Estimates, from a fitted model

For each compound: ML-estimated rigidity [GPa]; ML-estimated enthalpy of formation from the elements [eV/atom]
C3H6P4O3 | 6.7, -0.40
Zr2.06Ni2Sn0.94 | 66, -0.64
InCuHgS3 | 21.7, -0.47
YbEu2Al3GaAu6 | 31.2, -0.70
Ti3GeO8 | 85, -2.93
Ho2CCl1.6F0.4 | 29.2, -1.99
Ba4Y6Al6Fe2O25 | 69, -3.39
Li2MgSnSe4 | 13.5, -1.07